Predictions of a model fitted to DFT (not simulated directly).

ML-r²SCAN run on AgAl on amorphous HfO2 (remark: a learned potential made the glass; this method failed a lab check) finished: gate electrode EWF = 3.52 eV
ML-r²SCAN run on CsSi16C17N6 (space group Cm) finished: predicted band gap = 0.00 eV
ML-r²SCAN run on NpTlI7Br (space group P4/nmm) finished: me* = 3.4 m_e
ML-r2SCAN+rVV10 with HSE06 band edges run on Li2CeP2(0001) [P-3m1]/CsH(111) [Fm-3m] interface finished: ΔEv (Li2CeP2 relative to CsH) = 0.72 eV
ML-r2SCAN+rVV10 run on non-crystalline Te-Ge (33 at.% Ge, balance Te) (remark: a learned potential made the glass) finished: elastic modulus (E) = 22.1 GPa
ML-r2SCAN+U run on SrMg3NiO5 (space group Amm2) finished: K0 = 141 GPa
ML-r2SCAN+rVV10 run on Ni4Sb2O9 (space group P-3c1), (10-10) surface finished: surface energy = 1.66 J m⁻²
ML-r²SCAN run on SrRu2As2 (space group I4/mmm) finished: bulk resistivity at room temperature = 29.2 micro-ohm cm
ML-r²SCAN run on non-crystalline Si-P-K-O (cation ratio Si:P:K = 82:13:5) (remark: a learned potential made the glass) finished: static relative permittivity = 4.22
ML-r2SCAN+rVV10 run on Bi4Se5 (space group I4/m) finished: ΔEf = -0.28 eV/atom
ML-r2SCAN+rVV10 run on Ba3SbP (space group Pnma) finished: mh = 1.61 m_e
ML-r2SCAN+rVV10 run on monolayer PtS2 on a NiSi2(110) electrode finished: rigid work of separation = 0.51 J m⁻²